Machine-learning estimates, not calculations

{"compound": "alpha-quartz GeO2", "space_group": "P3121", "system": "Mg occupying one Ge site as a nearest neighbour of Be at an interstitial site", "method": "ML-estimated HSE06", "remark": "shallow levels aren't counted", "ε(+2/+1) measured down from the conduction band edge [eV]": 4.63}
{"compound": "tetragonal SrTiO3", "space_group": "I4/mcm", "system": "Hf on Sr's site next to a vacancy of Sr", "method": "ML-predicted HSE06", "remark": "shallow levels aren't counted", "ε(+2/0) measured down from the conduction band edge [eV]": 2.79}
{"compound": "bixbyite In2O3", "system": "Se_O-H_i complex", "method": "ML-estimated HSE06", "remark": "shallow levels aren't counted", "E_C − ε(+7/+5) [eV]": 2.38}
{"compound": "wurtzite GaN", "system": "N vacancy next to interstitial Be", "method": "ML-estimated HSE06", "remark": "shallow levels aren't counted", "depth of the +3/+1 level below the CBM [eV]": 1.64}
{"compound": "polar orthorhombic HfO2", "system": "complex of carbon at an oxygen site and a copper atom at an interstitial site", "method": "ML-HSE06", "remark": "shallow levels aren't counted", "transition level below conduction band (+3/+1) [eV]": 3.35}
{"compound": "bulk 2H-MoS2", "system": "Lu_Mo-Mg_Mo pair", "method": "surrogate HSE06", "remark": "shallow levels aren't counted", "CBM-referenced depth of ε(-3/-4) [eV]": 0.02}
{"compound": "cubic Y2O3", "space_group": "Ia-3", "system": "1NN complex of I at a site normally held by O with C on the Y sublattice", "method": "ML-HSE06", "remark": "shallow levels aren't counted", "CBM-referenced depth of ε(+4/+2) [eV]": 5.13}
{"compound": "alpha-quartz SiO2", "system": "Te in place of one O atom paired with a Li interstitial", "method": "estimated HSE06", "remark": "shallow levels aren't counted", "+2/+1 level below the conduction band minimum [eV]": 6.9}
{"compound": "In0.5Ga0.5As, with In and Ga in alternate (001) planes (the real alloy is mostly random)", "system": "complex of a single Re atom replacing Ga and substitutional Cl on the As site at nearest-neighbour separation", "method": "ML-HSE06", "remark": "shallow levels aren't counted", "transition level below conduction band (+1/0) [eV]": 0.13}